Estimated by a model fitted to DFT

| Compound | Symmetry | Case | Method | Remark | Result |
|---|---|---|---|---|---|
| litharge-type SnO | - | P_Sn-V_O pair | ML-HSE06 | shallow levels aren't counted | transition level below conduction band (+1/-1) 0.04 eV |
| α-Al2O3 | - | Sc occupying one Al site and a single Ca atom replacing Al on neighbouring sites | estimated HSE06 | shallow levels aren't counted | transition level below conduction band (+2/+1) 7.93 eV |
| 3C-SiC | - | Sb in place of one Si atom beside N in place of one Si atom | ML-estimated HSE06 | shallow levels aren't counted | ε(+2/+1) measured down from the conduction band edge 0.74 eV |
| diamond (C) | - | interstitial hydrogen beside substitutional platinum on the carbon sublattice | ML-estimated HSE06 | shallow levels aren't counted | distance of the +1/0 level below the conduction band 3.66 eV |
| molybdenite (MoS2) | P63/mmc | Be_i defect immediately neighbouring a single Ta atom replacing Mo | surrogate HSE06 | shallow levels aren't counted | energy of the +1/0 transition below the conduction band bottom 0.05 eV |
| m-HfO2 | - | nearest-neighbour configuration of a single Re atom replacing Hf and H at an interstitial site | ML-HSE06 | shallow levels aren't counted | E_C − ε(+1/0) 2 eV |
| α-quartz SiO2 | - | I replacing an O atom paired with an extra, interstitial F atom | ML-HSE06 | shallow levels aren't counted | transition level below conduction band (+1/0) 5.57 eV |
| wurtzite AlN | P63mc | As on N's site next to interstitial N | ML-HSE06 | shallow levels aren't counted | distance of the +3/+2 level below the conduction band 4.65 eV |
| bixbyite In2O3 | Ia-3 | La_In substitutional defect with a single Si atom replacing In as its nearest neighbour | ML-estimated HSE06 | shallow levels aren't counted | distance of the +2/+1 level below the conduction band 2.16 eV |
| m-ZrO2 | - | substitutional P on the O site in the first coordination shell of Y occupying one Zr site | surrogate HSE06 | shallow levels aren't counted | distance of the +2/+1 level below the conduction band 2.52 eV |
| rock-salt MgO | - | first-neighbour pair formed by an extra Ni atom between lattice sites and the V_O defect | ML-predicted HSE06 | shallow levels aren't counted | distance of the +1/0 level below the conduction band 2.12 eV |
| zinc-blende GaAs | - | Nb_Ga-O_i pair | estimated HSE06 | shallow levels aren't counted | +2/+1 thermodynamic level below the CBM 0.91 eV |
| CaF2 | Fm-3m | single N atom replacing F immediately neighbouring an interstitial C atom | ML-HSE06 | shallow levels aren't counted | E_C − ε(0/-1) 3.31 eV |
| CuAu-I ordered InGaAs2 | P-4m2 | Li_Ga-Cl_i pair, an ordered alloy | ML-HSE06 | shallow levels aren't counted | +1/0 thermodynamic level below the CBM 0.62 eV |
| InGaZnO4 | P2/m | Ti on Zn's site next to interstitial O, an ordered alloy | estimated HSE06 | shallow levels aren't counted | distance of the +2/0 level below the conduction band 1.23 eV |
| hafnon (HfSiO4) | - | Fe at an interstitial site adjacent to substitutional Mn on the Hf site | estimated HSE06 | shallow levels aren't counted | +2/+1 thermodynamic level below the CBM 5.58 eV |
| germanium | - | substitutional Ga on the Ge site in the first coordination shell of an extra C atom between lattice sites | estimated HSE06 | shallow levels aren't counted | energy of the 0/-1 transition below the conduction band bottom 0.26 eV |
| ZrSiO4 | I41/amd | Be_i-N_i pair | ML-estimated HSE06 | shallow levels aren't counted | transition level below conduction band (+3/+2) 4.88 eV |
| bulk 2H-WS2 | - | Mg substituting for W immediately neighbouring Ge on the W sublattice | surrogate HSE06 | shallow levels aren't counted | transition level below conduction band (-2/-3) 0.19 eV |
| bulk hexagonal BN | - | Si_B-C_i pair | ML-estimated HSE06 | shallow levels aren't counted | transition level below conduction band (+2/+1) 5.14 eV |
| silicon | - | interstitial Mn adjacent to Se occupying one Si site | estimated HSE06 | shallow levels aren't counted | E_C − ε(+2/+1) 0.96 eV |
| zinc-blende InP | - | Sc_In-V_P complex | estimated HSE06 | shallow levels aren't counted | transition level below conduction band (+3/+1) 1.16 eV |
| cubic Sc2O3 | - | interstitial H next to interstitial N | ML-HSE06 | shallow levels aren't counted | E_C − ε(+4/+3) 5.33 eV |
| A-La2O3 | - | Ta_La-Zr_La pair | surrogate HSE06 | shallow levels aren't counted | distance of the -1/-3 level below the conduction band 0.25 eV |